Estimates, from a fitted model

For each compound: ML-estimated ionization energy IE [eV]; ML-estimated hardness [GPa]
NaGe2P3 is 4.91 4.79
CuZn2N2 is 5.06 4.85
P21/c C13H5Cl2Mo2 is 6.18 3.84